1. monoclinic RaCa5Te6 (C2/m), at 300 K: ML-r²SCAN+rVV10 phonon thermal conductivity 3.32 W/m-K
2. monoclinic Hf2V3Ge4 (P2_1/c): ML-r2SCAN imaginary part of the dielectric constant due to interband transitions at 3 eV 14.2